Formula & Symmetry & Theory & Lateral contraction ratio ν \\
\hline
Sc2OC & R-3m & ML-DFT (r2SCAN) & 0.202 \\
trigonal PdSi$_{3}$Ti$_{2}$Zr$_{6}$ & P321, trigonal & ML-DFT (r2SCAN) & 0.305 \\
HfNi4Pt & P63/m & ML-DFT (r2SCAN) & 0.312 \\
hexagonal Al$_{3}$CoIrNiTi$_{3}$ & P$\bar{6}$, hexagonal & ML-DFT (r2SCAN) & 0.272 \\
orthorhombic IrLaZn$_{2}$ & Cmcm, orthorhombic & ML-DFT (r2SCAN) & 0.373 \\
tetragonal BaCu$_{2}$SiZn$_{2}$ & P4/mmm, tetragonal & ML-DFT (r2SCAN) & 0.278 \\
orthorhombic As$_{4}$La$_{6}$P$_{2}$S$_{3}$Se$_{6}$Sn & Pmm2, orthorhombic & ML-r2SCAN+rVV10 & 0.274 \\
tetragonal HfNiPdSn & P4/mmm, tetragonal & ML-DFT (r2SCAN) & 0.382 \\
trigonal Li$_{2}$NpO$_{6}$Pb$_{2}$ & P$\bar{3}$, trigonal & ML-r2SCAN+rVV10 & 0.265 \\
Li2ScGa3Te2Pd12 & P4/mmm & ML-DFT (r2SCAN) & 0.340 \\
monoclinic AuInY & C2, monoclinic & ML-DFT (r2SCAN) & 0.301 \\
monoclinic PtRh$_{2}$Sn$_{4}$ & C2/m, monoclinic & ML-DFT (r2SCAN) & 0.330 \\
triclinic Mn$_{3}$MoSe$_{6}$ & P1, triclinic & ML-r2SCAN+U & 0.261 \\
tetragonal Ba$_{2}$O$_{2}$Sb$_{2}$Sr$_{3}$ & I4/mmm, tetragonal & ML-DFT (r2SCAN) & 0.237 \\
PtAl4Ge & P4/mmm & ML-DFT (r2SCAN) & 0.301 \\
monoclinic Hf$_{2}$Sc$_{3}$Si & C2/m, monoclinic & ML-DFT (r2SCAN) & 0.263 \\
monoclinic Pd$_{8}$Sb$_{2}$Si & C2/m, monoclinic & ML-DFT (r2SCAN) & 0.397 \\
SrTa4C4 & I4/m & ML-DFT (r2SCAN) & 0.233 \\
spinel In$_{2}$MnO$_{4}$ & - & ML-r2SCAN+U & 0.337 \\
orthorhombic BiCr$_{2}$LaO$_{8}$ & F222, orthorhombic & ML-r2SCAN+U & 0.369 \\
monoclinic La$_{4}$N$_{2}$Te$_{3}$ & C2/m, monoclinic & ML-DFT (r2SCAN) & 0.285 \\
ScCoAl & P-62m & ML-DFT (r2SCAN) & 0.316 \\
tetragonal Ca$_{2}$Ga$_{4}$NiPd$_{3}$ & P$\bar{4}$m2, tetragonal & ML-DFT (r2SCAN) & 0.417 \\
ZnNiMgF6 & P-31c & ML-r2SCAN+U & 0.308 \\
tetragonal Ga$_{5}$Ir$_{4}$Ti & P4/mmm, tetragonal & ML-DFT (r2SCAN) & 0.333 \\
BaMg2GeSi & I4mm & ML-DFT (r2SCAN) & 0.175 \\
Ca2Au3GaGe4 & P-4m2 & ML-DFT (r2SCAN) & 0.393 \\
rhombohedral Ba$_{2}$CaNb$_{2}$O$_{8}$ & R3m, rhombohedral & ML-DFT (r2SCAN) & 0.316 \\
tetragonal AgPRhY$_{2}$ & P$\bar{4}$m2, tetragonal & ML-r2SCAN+rVV10 & 0.333 \\
monoclinic BaSbZn & C2/m, monoclinic & ML-r2SCAN+rVV10 & 0.268 \\
rhombohedral Cr$_{2}$O$_{6}$SnZn & R3, rhombohedral & ML-r2SCAN+U & 0.303 \\
hexagonal Ca$_{6}$Ga$_{2}$Ti & P$\bar{6}$2m, hexagonal & ML-DFT (r2SCAN) & 0.257 \\